These calculated values have been blurred a little, so none is exact.

Within the approximate r2SCAN meta-GGA approximation, the solute–vacancy pair binding energy (negative = repulsive) for the In–vacancy pair moving on the Ta sublattice in cubic Ta (Im3̄m, #229, bcc) takes the value 0.29 eV.
Checked the approximate r2SCAN meta-GGA solute–vacancy pair binding energy (negative = repulsive) for the Pt–vacancy pair moving on the Cu sublattice in cubic Cu (Fm3̄m, #225, fcc) and got about 0.0 eV.
Turning to the Au–vacancy pair moving on the Ta sublattice in cubic Ta (Im3̄m, #229, bcc), the approximate r2SCAN meta-GGA solute–vacancy pair binding energy (negative = repulsive) amounts to about 0.21 eV.
Modelling the W–vacancy pair moving on the Rh sublattice in cubic Rh (Fm3̄m, #225, fcc) with approximate r2SCAN meta-GGA, one finds that the solute–vacancy pair binding energy (negative = repulsive) is about -0.07 eV.
Applied to the Ge–vacancy pair moving on the Ir sublattice in cubic Ir (Fm3̄m, #225, fcc), approximate r2SCAN meta-GGA gives the solute–vacancy pair binding energy (negative = repulsive) as 0.3 eV.
Within approximate r2SCAN meta-GGA, the solute–vacancy pair binding energy (negative = repulsive) for the Co–vacancy pair moving on the Ir sublattice in cubic Ir (Fm3̄m, #225, fcc) comes to -0.19 eV.
For a system consisting of the Ge–vacancy pair moving on the Ta sublattice in cubic Ta (Im3̄m, #229, bcc), the approximate r2SCAN meta-GGA solute–vacancy pair binding energy (negative = repulsive) is about 0.42 eV.
What does approximate r2SCAN meta-GGA give for the solute–vacancy pair binding energy (negative = repulsive) of the Pd–vacancy pair moving on the Cu sublattice in cubic Cu (Fm3̄m, #225, fcc)? about 0.03 eV.
The solute–vacancy pair binding energy (negative = repulsive) that approximate r2SCAN meta-GGA assigns to the Ge–vacancy pair moving on the W sublattice in cubic W (Im3̄m, #229, bcc) is about 0.6 eV.
[approximate r2SCAN meta-GGA] The solute–vacancy pair binding energy (negative = repulsive) for the Mn–vacancy pair moving on the Au sublattice in cubic Au (Fm3̄m, #225, fcc) is about 0.1 eV.
For the Au–vacancy pair moving on the Ir sublattice in cubic Ir (Fm3̄m, #225, fcc), approximate r2SCAN meta-GGA gives the solute–vacancy pair binding energy (negative = repulsive) as about 0.3 eV.
The solute–vacancy pair binding energy (negative = repulsive) for the Ru–vacancy pair moving on the Ni sublattice in cubic Ni (Fm3̄m, #225, fcc), according to approximate r2SCAN meta-GGA, is 0.0 eV.
The short answer is that the approximate r2SCAN meta-GGA solute–vacancy pair binding energy (negative = repulsive) for the Pt–vacancy pair moving on the Rh sublattice in cubic Rh (Fm3̄m, #225, fcc) is 0.0 eV.
Within approximate r2SCAN meta-GGA, the solute–vacancy pair binding energy (negative = repulsive) for the Re–vacancy pair moving on the Au sublattice in cubic Au (Fm3̄m, #225, fcc) comes to 0.08 eV.
Going by approximate r2SCAN meta-GGA, the solute–vacancy pair binding energy (negative = repulsive) for the Cr–vacancy pair moving on the Ru sublattice in hexagonal Ru (P6₃/mmc, #194, hcp) should be about 0.06 eV.
Evaluating the solute–vacancy pair binding energy (negative = repulsive) for the Zn–vacancy pair moving on the Rh sublattice in cubic Rh (Fm3̄m, #225, fcc) with approximate r2SCAN meta-GGA gives 0.01 eV.
In the case of the vanadium–vacancy pair moving on the Ni sublattice in cubic Ni (Fm3̄m, #225, fcc), the solute–vacancy pair binding energy (negative = repulsive) from approximate r2SCAN meta-GGA is -0.02 eV.
The solute–vacancy pair binding energy (negative = repulsive) obtained with approximate r2SCAN meta-GGA for the Ni–vacancy pair moving on the Cu sublattice in cubic Cu (Fm3̄m, #225, fcc) is 0.02 eV.
